These calculated values have been blurred a little, so none is exact.

In the case of the (C_Ga + C_Ga) complex in GaN (gallium nitride), the E(2+/1+) - E_VBM from approximate HSE is 2.4 eV.
Evaluating the change in the band discontinuities ΔEv and ΔEc (In₀.₂₅Ga₀.₇₅N minus GaN) for the Mn-for-Ga or Mn-for-In substitution at the heterointerface of In₀.₂₅Ga₀.₇₅N on (0001)-oriented GaN (2.85×10¹⁴/cm²) (remark: a nearly equal site gives another shift) with approximate HSE gives 0.12 eV.
For reference, the approximate r2SCAN+rVV10 with HSE06 band edges valence band offset Ev(InI) − Ev(MoTe₂) for orthorhombic InI (001)/hexagonal MoTe₂ (0001) is about 0.24 eV.
For the (Ge_Si + P_C) complex in 4H-silicon carbide, approximate r²SCAN gives the lowest total energy found for defects 3.61 Å apart minus that of the nearest pair in the +1 charge state as about 0.0 eV.
The value we adopt for the approximate r²SCAN activation barrier for 3D migration (upper bound) of Mo interstitial migration in GaN (gallium nitride) (charge state +3, unpaired electrons: 3) (remark: If the spin changes on the way, to 1 unpaired electrons, the barrier in r2SCAN could be as low as 1.70 eV; If the spin changes on the way, to 1 unpaired electrons, the barrier in HSE06 could be as low as 1.93 eV) is 1.86 eV.
Estimated association energy (energy cost of separating the pair) for neutral defects for the (B_C + Mg_Si) complex in 4H-silicon carbide (remark: B_C–Mg_Si can rearrange into a lower defect) (approximate HSE): about 0.85 eV.
Property: E(1-/2-) - E_VBM; system: the (O_C + O_C) complex in diamond (carbon); approximate HSE value: about 4.58 eV.
Property: conduction band offset Ec(WSi₂N₄) − Ec(MoSi₂N₄); system: a WSi₂N₄/MoSi₂N₄ heterobilayer; approximate r2SCAN+rVV10 with HSE06 band edges value: about 0.35 eV.
The approximate HSE association energy (energy cost of separating the pair) for neutral defects for the (Si_Ga + V_O) complex in InGaZnO₄ (IGZO) (P2/m, ordered alloy structure) is about 0.1 eV.
